compound, space group, method, width of hyperbolic range [eV]
trigonal Nb3V4Ge2, "P-3m1, trigonal", ML-r²SCAN, 0.00